Estimates, from a fitted model

compound | ML-estimated ε_∞
I-43d Sr3.35Pr0.627Nd0.033Bi3 11.7
Mn0.85Ni0.15F2 2.21
Pm-3m Be3SbN 10.9
DyEr2I6Cl3 3.85
Ca15Ga2V3InN18 5.7
P21/c InAg3S3 7.2
Fm-3m Rb0.25K0.75I 2.67
Fd-3m In2FeO4 4.14
SmIn2O4 4.31
Yb2CuO4 5.5
Sn0.997Te0.7Se0.3 41.5
Fd-3m MgCr2Se4 7.3
Ga0.01Al0.99N 4.20
scandium trihydride 7.4
Ba7O12Y 3.67
Ba2Fe12Cu2O22 5.5
In2CoSe4 7.4
Mn4NiGe2As2Se12 9.5
RuAs3O9 3.53
K3SmMo3O12 3.11
YNC3 5.6
CaNi3Ti4O12 5.6
Eu0.97Sr0.03O 7.8
Ba3DyGa2N5 6.0
P63mc Ga0.82In0.18N 5.3
Ba2B2O5 2.77
CsNdY2Te2S3 5.8
PbZr0.34Ti0.66O3 5.8
Fm-3m MgS0.25Se0.75 5.7
TlAlS2 6.0
P-3m1 EuMg1.92Zn0.08Sb2 9.9
NiAg6HgSe5 11.6